compound	symmetry	case	method	remark	result
CdTl2Se4	I-42m	-	ML-r²SCAN and r²SCAN+rVV10	-	ε_s 14.8
Ir2CoGa	P4/mmm	(103) surface	ML-DFT-r2SCAN	-	WF 4.92 eV
Hf2MoO6	P42/mnm, no. 136	-	ML-DFT-HSE06	-	predicted E_gap 1.56 eV
Er5Si3 contact on Si(110)	-	-	ML-r²SCAN with HSE06 band edges	this method failed a lab check; 4f levels left out	Schottky barrier to the conduction band 0.36 eV
crystalline HfZrN2 on amorphous SiO2	-	-	ML-DFT-r2SCAN	a learned potential made the glass	unrelaxed W_sep 0.79 J m⁻²
W2O5P2	Pmm2, no. 25	-	ML-DFT-r2SCAN	-	r2SCAN electronic dielectric constant 5.50
Y2Te3 (yttrium sesquitelluride)	C2/m, no. 12	temp. 300 K	ML-r²SCAN+rVV10	-	isotopically pure lattice thermal conductivity 2.92 W/(m·K)
Rb2AgVO4	Fddd, no. 70	(011) facet, from the bulk band edges	ML-DFT-HSE06	-	ionization potential 4.75 eV
CrPSe4 (2L)	-	-	ML-r²SCAN+rVV10	this method failed a lab check	energy per unit area required to separate the layers 0.266 J m⁻²
BeSiPON3	P21/m, no. 11	-	ML-G0W0 with spin-orbit coupling	-	predicted E_gap 7.10 eV
Ag6TaVS8	P-4m2, no. 115	-	ML-r²SCAN and r²SCAN+rVV10	-	ε_s 5.31
film of trigonal SrMg2Bi2(0001) on orthorhombic MgGeN2(100)	-	-	ML-r²SCAN+rVV10	this method failed a lab check	work per unit area to separate the interface into two free surfaces 1.47 J m⁻²
HfZr2Ge2	C2/c, no. 15	(11-1) facet	ML-DFT-r2SCAN	-	WF 3.72 eV
SrRhAl4Si2	P4/mmm, no. 123	-	ML-DFT-r2SCAN	-	predicted E_gap 0.00 eV
Mg6Fe13B13H30Br2	P3	-	ML-DFT-HSE06	-	predicted E_gap 0.41 eV
a-Te0.85Ag0.15	-	-	ML-r²SCAN+rVV10	a learned potential made the glass	formation energy per atom 0.10 eV per atom
Al2O3–GaRu interface	-	-	ML-DFT-r2SCAN	a learned potential made the glass; this method failed a lab check	effective gate work function φ_m,eff 4.03 eV
La2TiO5	Pnma	La and Ti on each other's sites, charge: 0	ML-DFT-r2SCAN	-	formation energy of a pair of neighbouring anti-site defects 3.14 eV
cubic YB12(110) contact to cubic ZnFe2O4(110)	-	-	ML-r²SCAN+rVV10 with HSE06 band edges	this method failed a lab check	Schottky barrier to the conduction band 0.94 eV
Li2SrTiO4	P3121	-	ML-DFT-r2SCAN	without LO-TO splitting	highest optical phonon frequency at Γ 812 cm^-1
SrCrAsO6	P312, no. 149	-	ML-r²SCAN+U	-	ε_s 16.2
Sc3Ti3Sn2Ge4	Pm, no. 6	(101) facet	ML-r²SCAN+rVV10	-	WF 4.23 eV
Ir3Rh	R-3	(10-11) surface	ML-DFT-r2SCAN	-	energy of adsorption of CH3 (r²SCAN meta-GGA) 0.26 eV
Nd2UTl2H2S7	C2	-	ML-DFT-r2SCAN	-	shear modulus 16.0 GPa